These calculated values have been blurred a little, so none is exact

Compound & Case & Functional & Remark & Result \\
\hline
β-Si3N4 & substitutional oxygen on the nitrogen sublattice beside germanium in place of one silicon atom & approximate HSE06 & the host may rearrange around O_N(-1) & defect-pair binding energy for Ge_Si(0) + O_N(-1) → Ge_Si–O_N(-1) 1.81 eV \\
4H-SiC & Sc replacing a Si atom next to a C atom at an interstitial site & approximate HSE06 & - & energy released by the reaction Sc_Si(-1) + C_i(-1) → Sc_Si–C_i(-2) 0.51 eV \\
polar orthorhombic HfO2 & F_O-V_O complex & approximate HSE06 & - & energy gain upon F_O(+1) + v_O(-2) → F_O–v_O(-1) 0.19 eV \\
silicon & tellurium in place of one silicon atom beside indium in place of one silicon atom & approximate HSE06 & - & binding energy evaluated at the conduction band's bottom 0.78 eV \\
2H-AlN & complex of a Ge atom occupying an Al site and a vacancy on the Al site & approximate HSE06 & v_Al can rearrange into a lower defect & charge-conserving binding energy for Ge_Al(+1) + v_Al(-2) → Ge_Al–v_Al(-1) 1.1 eV \\
corundum (Al2O3) & H interstitial paired with a single Ti atom replacing Al at nearest-neighbour distance & approximate HSE06 & - & stabilization energy of the pair in Ti_Al(0) + H_i(0) → Ti_Al–H_i(0) 2.06 eV \\